Surrogate-model predictions.

OsCuK2O6 (space group I4/mmm) | ML-r2SCAN+U+rVV10 | incompressibility 83 GPa
Ir8Ni3Cu6Ca3 (space group P2/c) | ML-r²SCAN | incompressibility 174 GPa